# Estimates from a network trained on simulations (not simulated directly)

At the ML-r2SCAN+rVV10 level, Fm-3m TiN(100) on I4/mmm Ba3Ti2O7(001), fit 2 shows an interface dipole Δ of 1.8 eV.

At the ML-r2SCAN+rVV10 level, PuThS2O2 (space group P-1) shows a zero-point energy of 45 meV/atom.

At the ML-r2SCAN and r2SCAN+rVV10 level, CaLa2As2Te (space group P3m1) shows an ε_ionic of 12.

According to ML-r2SCAN, Nb2V4Ga3C3 (space group C2/c) has a cohesion energy of 5.8 eV per atom.